According to ML-hybrid DFT (HSE06), Cs2PtU3O12 (space group R-3m, rhombohedral) has a predicted E_gap of 2.86 eV.
At the ML-hybrid DFT (HSE06) level, an O interstitial in SrTeMoWO9 (space group P-1, triclinic) (remark: further charges may be stable) shows a (+/0) CTL above the VBM of 1.23 eV.